Machine-learning estimates, not calculations

crystal; functional; remark; work of interfacial separation [J m-2]
cubic LaP(100) with a hexagonal WC(10-10) overlayer; estimated r2SCAN+rVV10; this method failed a lab check: work of separation; 1.77
Fm-3m LiBr(100) on I41/amd In2S3(001); estimated r2SCAN+rVV10; -; 0.51
Cmcm ScGe2(021) on R-3m PtCoO2(0001); estimated r2SCAN+rVV10; -; 5.01
P-6m2 LiPd(10-10) on R-3m CsICl2(10-11); estimated r2SCAN+rVV10; this method failed a lab check: work of separation; 1.89